# Estimates from a network trained on simulations for possibly hypothetical materials (not simulated directly)

compound	symmetry	theory	result
Al$_{12}$CuAg$_{8}$Na$_{3}$O$_{24}$	R$\bar{3}$m, #166	ML-HSE06	predicted band gap 2.51 eV
NbLi$_{4}$KO$_{5}$	P$\bar{1}$, #2	ML-r²SCAN+U, with HSE06's ε∞	static dielectric constant 11.8